Machine-learning estimates, not calculations

compound  theory  remark  work of separation [J/m²]
P21/c LaTaO4(001) on R-3c IrF3(01-12)  surrogate r²SCAN+rVV10  -  1.34
cubic VTc (110)/orthorhombic ZrGe (010) interface  surrogate r²SCAN+rVV10  -  4
cubic TbHg (111)/hexagonal La₁₀Si₈O₃ (101̄0) interface  surrogate r²SCAN+rVV10  -  2
P-3m1 Sc2C(0001) on P-3c1 Mg4Nb2O9(0001)  surrogate r²SCAN+rVV10  this method failed a lab check: work of separation  2.43